Machine-learning estimates, not calculations

The Bi_{Si}–V_{Si} center in 3C-silicon carbide [F-43m, cubic] was studied in surrogate DFT-HSE06, where its pairing energy (energy cost of separating the pair) for (Bi_{Si}–V_{Si})⁻ from Bi_{Si}⁺ + V_{Si}⁻ + e⁻ equals 1.45 eV.

The Ti_{Hf}–Kᵢ center in HfO₂ (hafnium oxide) [Pca2₁, orthorhombic] was studied in ML-estimated DFT-HSE06, where its pairing energy (energy cost of separating the pair) for (Ti_{Hf}–Kᵢ)²⁺ from Ti_{Hf}⁺ + Kᵢ⁺ equals 0.42 eV.

N on Si's site next to interstitial Mn in diamond cubic Si [Fd-3m] was studied in surrogate DFT-HSE06, where its pairing energy (energy cost of separating the pair) for EF at midgap equals 1.9 eV.

Within surrogate DFT-HSE06, the Mg_{Si}–Re_{Si} center in quartz (silica) [P3₂21, trigonal] is found to have a pairing energy (energy cost of separating the pair) for (Mg_{Si}–Re_{Si})²⁺ from Mg_{Si}⁰ + Re_{Si}²⁺ of 2.1 eV.

The Liᵢ–Mnᵢ center in Ge (germanium) was studied in ML-estimated DFT-HSE06, where its pairing energy (energy cost of separating the pair) for neutral defects equals 0.38 eV.

The Ba_{Zn}–Hᵢ center in ZnO (zinc oxide) was studied in ML-DFT-HSE06, where its pairing energy (energy cost of separating the pair) for EF at the VBM equals 0.28 eV.

The Cd_{Ga}–Cᵢ center in GaP (gallium phosphide) was studied in ML-predicted DFT-HSE06, where its pairing energy (energy cost of separating the pair) for neutral defects equals 1.4 eV.

The As_{N}–Be_{Al} center in AlN (aluminum nitride) was studied in ML-DFT-HSE06, where its pairing energy (energy cost of separating the pair) for (As_{N}–Be_{Al})⁰ from As_{N}⁺ + Be_{Al}⁻ equals 1.66 eV.

The Li_{Ga}–Coᵢ center in GaN (gallium nitride) was studied in estimated DFT-HSE06, where its pairing energy (energy cost of separating the pair) for (Li_{Ga}–Coᵢ)⁻ from Li_{Ga}²⁻ + Coᵢ⁺ equals 1.93 eV.

The C_{P}–K_{In} center in InP (indium phosphide) was studied in ML-estimated DFT-HSE06, where its pairing energy (energy cost of separating the pair) for (C_{P}–K_{In})³⁻ from C_{P}⁻ + K_{In}²⁻ equals -0.53 eV.

The In_{C}–N_{C} center in diamond (carbon) was studied in ML-DFT-HSE06, where its pairing energy (energy cost of separating the pair) for EF at the CBM equals 1.62 eV.

The S_{O}–Hᵢ center in m-zirconia was studied in ML-DFT-HSE06, where its pairing energy (energy cost of separating the pair) for EF at the CBM equals 0.24 eV.